Surrogate-model predictions for known or invented materials (not first-principles results):

Compound  Space group  Method  mh* [m0]
TiPN3  P-1  ML-DFT-r2SCAN  1.2